Estimates for ideal, clean interfaces

| Crystal | Theory | Remark | Result |
|---|---|---|---|
| Ti(0001) (P6₃/mmc) deposited on Ca₃VN₃(100) (Cmcm) | ML-r²SCAN+rVV10 | this method failed a lab check: work of separation | separation work 1.89 J m⁻² |
| BiTi₈O₇(010) (Cmmm) deposited on YCu₅(10-10) (P6/mmm) | ML-r²SCAN+rVV10 | - | separation work 1.91 J m⁻² |
| ScGe(010) (Cmcm) deposited on CoCr₂O₄(110) (Fd-3m) | ML-r²SCAN+rVV10 | this method failed a lab check: work of separation | separation work 2.32 J m⁻² |
| Zr₃AlN(001) (Cmcm) deposited on Cs₂PtC₂(10-10) (P-3m1) | ML-r²SCAN+rVV10 | this method failed a lab check: work of separation | separation work 1.15 J m⁻² |
| Pm-3m PdCu3(110) on P63/mcm Ti5Si3(10-10) | ML-r²SCAN+rVV10 | - | separation work 4.16 J m⁻² |
| Ru(0001) on TaSi2(11−21) (C40 structure) | ML-r²SCAN+rVV10 | this method has passed no lab check, and failed one on pairs that react | ideal work of separation (W_sep) 5.17 J m⁻² |
| Nb₂Se(001) (C2/m) deposited on Sc₂C(0001) (P-3m1) | ML-r²SCAN+rVV10 | - | separation work 2.19 J m⁻² |
| Pt(111) on NiSi(111) | ML-r²SCAN+rVV10 | this method has passed no lab check, and failed one on pairs that react | ideal work of separation (W_sep) 4.1 J m⁻² |